Surrogate-model predictions (not simulated directly):

[ML-r2SCAN] largely disordered AgAl/a-ZrO2 gate stack, with 4.5 O/nm² at the interface (remark: a learned potential made the glass; this method failed a lab check): effective work function = 3.69 eV
[an ML model of the study of adsorption in HSE06 (starting from r²SCAN's structures)] Pd3Ge2 (space group Cmcm, orthorhombic), (130) surface: adsorption energy of CO by HSE06 = -0.78 eV
[ML-r2SCAN] K2PtI6O18 (space group R-3, rhombohedral): electron effective mass = 7.5 m_e
[ML-r2SCAN] melt-quenched amorphous SiSrOxNy (Si:Sr = 86:14, O:N = 72:28) (remark: a learned potential made the glass): static dielectric constant = 6.66